Approximate values: calculated results with some random noise added.

The approximate r²SCAN value of the ΔE_seg (bulk Si → interface) for indium substituted for germanium or silicon at the interface of Ge grown on Si(110) (at a coverage of 0.8 × 10¹⁴ atoms cm⁻²) is about -0.3 eV.
For Mg in place of Ga or In at the interface of In0.25Ga0.75As on GaAs(001) (0.78×10¹⁴ per cm²), the dopant energy at the interface relative to that in bulk In₀.₂₅Ga₀.₇₅As at the approximate r²SCAN level of theory is about 0.1 eV.
The approximate r²SCAN dopant energy at the interface relative to that in bulk GaAs for Ge substituting for Al or Ga at the Al₀.₅Ga₀.₅As/GaAs(001) interface (at a coverage of 0.78 × 10¹⁴ atoms cm⁻²) is about -0.06 eV.
Within the approximate r²SCAN approximation, the ΔE_seg (bulk Ge → interface) for Mg in place of Ge or Si at the interface of Si0.5Ge0.5 on Ge(001) (0.78×10¹⁴ per cm²) (remark: the alloy is an ordered stand-in) takes the value 0.08 eV.
Approximate r²SCAN predicts the dopant energy at the interface relative to that in bulk InP for Mg substituting for Al or In at the In₀.₅Al₀.₅As/InP(001) interface (at a coverage of 1.43 × 10¹⁴ atoms cm⁻²) to be about -0.1 eV.
The approximate r²SCAN prediction for the dopant energy at the interface relative to that in bulk Al₀.₂₅Ga₀.₇₅As of Cu as an interstitial at the interface of Al0.25Ga0.75As on GaAs(001) (0.78×10¹⁴ per cm²) is 0.0 eV.
The approximate HSE functional places the dopant energy at the interface relative to that in bulk In₀.₅Al₀.₅P for interfacial P-site As in the In₀.₅Al₀.₅P/In₀.₅Ga₀.₅P(001) heterostructure (at a coverage of 1.55 × 10¹⁴ atoms cm⁻²) at about -0.08 eV.
For Zn substituting for Ge at the interface between GaAs and the Ge(001) substrate (at a coverage of 0.78 × 10¹⁴ atoms cm⁻²), the ΔE_seg (bulk Ge → interface) expected from approximate r²SCAN is -0.84 eV.
Evaluating the ΔE_seg (bulk Ge → interface) for In substituting for Ge or Si at the interface between Si₀.₅Ge₀.₅ and the Ge(001) substrate (at a coverage of 1.55 × 10¹⁴ atoms cm⁻²) (remark: the alloy is an ordered stand-in) with approximate HSE gives about 0.02 eV.
For Se in place of As or P at the interface of In0.5Al0.5As on InP(001) (1.43×10¹⁴ per cm²), we find the approximate r²SCAN dopant energy at the interface relative to that in bulk In₀.₅Al₀.₅As to be -0.13 eV.
The approximate HSE number for the ΔE_seg (bulk Si → interface) of interstitial Na at the Si/Si₀.₇₅Ge₀.₂₅(001) interface (at a coverage of 1.66 × 10¹⁴ atoms cm⁻²) (remark: the alloy is an ordered stand-in) is -0.2 eV.
